Estimates, from a fitted model

Columns: ML-estimated characteristic Debye temperature [K]; ML-estimated mean atomic volume [Å³]; ML-estimated modulus of rigidity [GPa]; ML-estimated bulk modulus [GPa]; ML-estimated highest phonon frequency [cm-1]
SnNiSr [Pnma, No. 62], 237, 24.2, 26.6, 55, 190
Cr3K2P3 [P-6m2, No. 187], 279, 20.4, 22.2, 39.6, 430
PbCu2Zr2, 278, 18.34, 49.3, 110, 230
Ba2HoB2BrO6, 309, 16.21, 31.3, 68, 1400
Os2Ce, 192, 18.58, 49.2, 194, 260
LaPbPd2, 170, 21.9, 21.3, 80, 150
Pb0.4Sn0.4In0.188Ga0.012Te [Fm-3m, No. 225], 173, 32.4, 20.9, 38.2, 47
NiMn3, 426, 12.72, 72, 100, 280